Li8As2Se [Immm, no. 71] was studied in ML-HSE06 with spin-orbit coupling where it matters, over all directions, where its mean electron effective mass equals 0.37 electron masses. K2PuO4 [I4/mmm, no. 139] was studied in ML-r²SCAN+U+rVV10, where its mean electron effective mass equals 3.3 electron masses. B14H8Cl2N4 [P21/c] was studied in ML-r²SCAN+rVV10, where its mean electron effective mass equals 3.6 electron masses. Fr2SbBr5 [I4mm] was studied in ML-r²SCAN+rVV10, where its mean electron effective mass equals 0.89 electron masses.